According to ML-r²SCAN+rVV10, AsF5 (210) [I4/m, no. 87] (from the bulk band edges) has an ionization potential (IP) of 10.96 eV.

At the ML-HSE level, Cd6Nd2S9 (11-21) [P31m, no. 157] (from the bulk band edges) (remark: 4f levels left out) shows an ionization potential (IP) of 6.35 eV.

At the ML-r²SCAN level, the (-135) surface of Pb7MgZr8O24 [P1] (from the bulk band edges) shows an ionization potential (IP) of 5.60 eV.

According to ML-r²SCAN, Mg2PN3 (22-1) [C2/c, no. 15] (from the bulk band edges) has an ionization potential (IP) of 4.81 eV.

According to ML-r²SCAN, MnCoNaO4 (100) [Pmmn, no. 59] (from the bulk band edges) has an ionization potential (IP) of 3.04 eV.

According to ML-HSE, PuBiCs2O6 (210) [Fm-3m, no. 225] (from the bulk band edges) has an ionization potential (IP) of 5.29 eV.

According to ML-HSE, Ti2ZrSrBaO8 (101) [C2, no. 5] (from the bulk band edges) has an ionization potential (IP) of 6.89 eV.

At the ML-r²SCAN level, MgCu2SiS4 (101) [I-42m, no. 121] (from the bulk band edges) shows an ionization potential (IP) of 5.21 eV.

At the ML-HSE level, WCe3N6 (0001) [P-3m1, no. 164] (from the bulk band edges) shows an ionization potential (IP) of 6.02 eV.

According to ML-r²SCAN, Pb3O3H2Br2 (100) [C2/m, no. 12] (from the bulk band edges) has an ionization potential (IP) of 6.42 eV.

According to ML-HSE, Fe2Pb3O5 (101) [Immm, no. 71] (from the bulk band edges) has an ionization potential (IP) of 4.36 eV.

According to ML-r²SCAN+rVV10, ordered Zn0.75Hg0.25Te (100) [P-43m, no. 215] (from the bulk band edges) has an ionization potential (IP) of 5.10 eV.

At the ML-HSE level, the (110) surface of AgCdGaSiP2S2 [P-421m] (from the bulk band edges) shows an ionization potential (IP) of 5.97 eV.

According to ML-HSE, Ta2K3Te11 (11-1) [C2/c, no. 15] (from the bulk band edges) has an ionization potential (IP) of 4.64 eV.

According to ML-HSE, the (0001) surface of SrTe2O6 [P312] (from the bulk band edges) has an ionization potential (IP) of 5.34 eV.

At the ML-HSE level, C8H16N2O6 (302) [P2_1/c, no. 14] (from the bulk band edges) shows an ionization potential (IP) of 6.98 eV.